| Crystal | Theory | Remark | n-type Schottky barrier height [eV] |
|---|---|---|---|
| P42/mnm IrO2(100) on Pnma LaRhO3(100) | ML-r²SCAN+rVV10 with HSE06 band edges | this method failed a lab check | 1.02 |
| Cmcm CrB(010) on Pnma GdAlO3(100) | ML-r²SCAN+rVV10 with HSE06 band edges | this method failed a lab check; 4f levels left out | 2.73 |
| AlB2 (10-11) (P6/mmm)/RuP2 (101) (Pnnm) contact | ML-r²SCAN+rVV10 with HSE06 band edges | this method failed a lab check | 0.44 |
| V3B4 (001) (Immm)/Sb2Te3 (0001) (R-3m) contact | ML-r²SCAN+rVV10 with HSE06 band edges | this method failed a lab check | -0.23 |
| P4/mmm MnIr(112) on I-42d CdSiAs2(101) | ML-r²SCAN+rVV10 with HSE06 band edges | this method failed a lab check | 0.89 |
| NbN (100) (Fm-3m)/Ca2GeO4 (100) (Pnma) contact | ML-r²SCAN+rVV10 with HSE06 band edges | this method failed a lab check | 0.76 |
| TiN (100) (Fm-3m)/CaMgC2O6 (21-34) (R-3) contact | ML-r²SCAN+rVV10 with HSE06 band edges | this method failed a lab check | 1.66 |
| TiN (100) (Fm-3m)/InSbS3 (001) (Pnma) contact | ML-r²SCAN+rVV10 with HSE06 band edges | this method failed a lab check | 0.05 |
| C2/m Ni3Sn4(100) on R-3m RbNdO2(0001) | ML-r²SCAN+rVV10 with HSE06 band edges | this method failed a lab check; 4f levels left out | 4.03 |
| Ni2Si (101) (Pnma)/Te3SeO8 (001) (P-1) contact | ML-r²SCAN+rVV10 with HSE06 band edges | this method failed a lab check | 1.48 |
| YSi (001) (Cmcm)/Sr4As2O (110) (I4/mmm) contact | ML-r²SCAN+rVV10 with HSE06 band edges | this method failed a lab check | 0.51 |
| Tl (0001) (P63/mmc)/AlInP2 (112) (P-4m2) [zincblende (110)] contact | ML-r²SCAN+rVV10 with HSE06 band edges | this method failed a lab check | 1.15 |
| Pm-3m MgAg(110) on R-3m Bi2Te3(0001) | ML-r²SCAN+rVV10 with HSE06 band edges | this method failed a lab check | -0.85 |
| VNi3 (112) (I4/mmm)/Si2CN4 (100) (Aea2) contact | ML-r²SCAN+rVV10 with HSE06 band edges | this method failed a lab check | 3.14 |
| ZrTe5 (021) (Cmcm)/NdPdBi (110) (F-43m) contact | ML-r²SCAN+rVV10 with HSE06 band edges | this method failed a lab check; 4f levels left out | 0.30 |
| TiAlN2 (001) (P4/mmm) [rock salt (100)]/NiO (100) (Fm-3m) contact | ML-r²SCAN+rVV10 with HSE06 band edges | this method failed a lab check | 1.75 |
| Rh (100) (Fm-3m)/CaF2 (110) (Fm-3m) contact | ML-r²SCAN+rVV10 with HSE06 band edges | this method failed a lab check | 3.96 |
| LaSe (100) (Fm-3m)/NaH (100) (Fm-3m) contact | ML-r²SCAN+rVV10 with HSE06 band edges | this method failed a lab check | 1.10 |
| Fm-3m Ag(100) on R-3m Sb2Te2Se(0001) | ML-r²SCAN+rVV10 with HSE06 band edges | this method failed a lab check | -0.35 |
| MoO2 (10-1) (P21/c)/GaPO4 (10-10) (P3121) contact, lattice match 3 | ML-r²SCAN+rVV10 with HSE06 band edges | this method failed a lab check | 1.15 |
| I41md NbP(101) on F-43m BeTe(110) | ML-r²SCAN+rVV10 with HSE06 band edges | this method failed a lab check | 1.31 |
| MnPd (001) (P4/mmm)/Y2SiO5 (20-1) (C2/c) contact, lattice match 3 | ML-r²SCAN+rVV10 with HSE06 band edges | this method failed a lab check | 2.10 |
| Mo (100) (Im-3m)/CaSc2O4 (001) (Pnma) contact | ML-r²SCAN+rVV10 with HSE06 band edges | this method failed a lab check | 1.22 |
| Pm-3m NdZn(110) on R-3 BaSnF6(11-20) | ML-r²SCAN+rVV10 with HSE06 band edges | this method failed a lab check; 4f levels left out | 0.43 |